| crystal | space group | system | functional | remark | result |
|---|---|---|---|---|---|
| bcc W(100)/β-SiB3(100), fit 2 | - | - | ML-r2SCAN+rVV10 | this method failed a lab check | work of separation W_sep 5.02 J m-2 |
| SiCo3 | Pm-3m | (111) surface | ML-RPBE | - | CO adsorption energy (RPBE) -1.61 eV |
| P-6m2 WN(10-10) on P-4m2 Si3Ge(210) [diamond structure (310)] | - | - | ML-r2SCAN+rVV10 with HSE06 band edges | this method failed a lab check | electron Schottky barrier 0.40 eV |
| IrSiS | P2_1/c | (013) surface plane | ML-r²SCAN | - | surface energy σ 1.49 J m-2 |
| C14H12FNO4 | I-4 | - | ML-r2SCAN+rVV10 | - | predicted energy band gap 3.37 eV |
| β-Al1.5Ga0.5O3/β-AlIn0.5Ga0.5O3 on β-In0.25Ga1.75O3(−201) | - | - | an ML model of a dielectric-dependent hybrid + spin-orbit coupling | this method failed a lab check | valence band discontinuity ΔEv (positive if higher in β-Al1.5Ga0.5O3) -0.46 eV |
| Fm-3m Al(111) on Cmc21 Zn2PN3(100) | - | - | ML-r2SCAN+rVV10 with HSE06 band edges | this method failed a lab check | electron Schottky barrier 1.61 eV |
| VSe2 | P-3m1 | (0001) surface plane | ML-r²SCAN | - | work function Φ 5.44 eV |
| O in Ta at 450 K | - | - | ML-r²SCAN | - | grain-boundary segregation free energy ΔG_seg -1.41 eV |
| CoNi6Ga | P-6m2 | (10-10) surface | ML-r²SCAN | - | work function Φ 4.70 eV |
| monolayer PbI2 on Os(0001) | - | - | ML-r2SCAN+rVV10 with HSE06 band edges | this method failed a lab check | electron Schottky barrier 0.24 eV |
| Im-3m Fe(110) on I4mm BaSrTi2O6(100) [perovskite (110)] | - | - | ML-r2SCAN+rVV10 with HSE06 band edges | this method failed a lab check | electron Schottky barrier 0.12 eV |
| C15 YPt2(110)/M'-GdTaO4(001) | - | - | ML-r2SCAN+rVV10 with HSE06 band edges | this method failed a lab check; 4f levels left out | electron Schottky barrier 1.42 eV |
| Y7Hf4Bi7S19 | Pmmm | - | ML-r2SCAN+rVV10 | - | bulk modulus B0 55 GPa |
| PbSr3O4 | Pmn2_1 | (120) surface plane | an ML model of the study of adsorption in HSE06+D4 (starting from r2SCAN's structures) | - | energy of adsorption of hydrogen from D4-corrected HSE06 0.13 eV |
| amorphous SiO2/HfO2 interface modified by an oxide layer of 75 at.% Na and 25 at.% Sc on a cation basis | - | - | ML-r²SCAN | a learned potential made the glass; this method failed a lab check; the HfO2 is largely crystalline | ΔVT -1.308 V |
| PtAl on amorphous HfSiO4 | - | - | ML-r²SCAN | a learned potential made the glass; this method failed a lab check | effective work function 4.38 eV |
| AlBi8Lu7Ca8Se32 | Cm | - | ML-r²SCAN | - | modulus of rigidity 21.3 GPa |
| IrMn2 | Pnma | (112) surface plane | ML-r²SCAN | - | work function Φ 4.60 eV |
| Ga2Co3Rh | P-3m1 | (10-10) surface plane | ML-r²SCAN | - | work function Φ 4.63 eV |
| Ni2FeTaO6 | R3 | - | ML-r2SCAN+U | without LO-TO splitting | highest phonon wavenumber at q = 0 (without LO–TO splitting) 770 cm-1 |
| amorphous Sb36Te57Se7 | - | - | ML-r²SCAN | a learned potential made the glass | static relative permittivity εr 41.8 |
| BiMg2LiS4 | C2 | (20-3) surface plane, from the bulk band edges | ML-r2SCAN+rVV10 | - | E_vac − E_VBM 5.31 eV |
| C8H8B2F4 | P2_1/c | (001) surface plane | ML-r²SCAN | - | surface energy σ 0.05 J m-2 |
| Al2Ga2Ba | I4/mmm | - | ML-r²SCAN | - | formation energy from the elements -0.44 eV atom⁻¹ |
| junction between In0.1875Al0.6875Ga0.125As and In0.375Al0.625As0.9375Sb0.0625 grown on GaAs(001) | - | - | ML-HSE06 + spin-orbit coupling | this method failed a lab check | conduction band discontinuity ΔEc (positive if higher in In0.375Al0.625As0.9375Sb0.0625) -0.06 eV |
| Pt3NiO6 | Cmmm | (021) surface plane | an ML model of the study of adsorption in HSE06 (starting from r2SCAN's structures) | - | adsorption energy E_ads of H2O calculated with the HSE06 hybrid functional -1.20 eV |
| InFeO3 | C2/m | (101) surface plane | ML-r²SCAN | - | surface energy σ 1.07 J m-2 |
| Ga2MgSe2S2 | R-3m | - | ML-r2SCAN+rVV10 | - | r2SCAN-BTE orientationally averaged lattice thermal conductivity at 300 K in the isotopically pure limit 13.5 W/(m·K) |
| HfNiBa2O6 | P-3m1 | T/K = 300 | ML-r2SCAN+U | - | lattice contribution to thermal conductivity in the isotopically pure limit 6.5 W/(m·K) |
| Ca4BaSi3 | P4/mmm | - | ML-r²SCAN | - | modulus of rigidity 26.5 GPa |
| BiIn32P31 | P-43m | Bi monovacancy | ML-r2SCAN with HSE06 band edges | further charges may be stable | (0/−) charge transition level above the VBM 0.96 eV |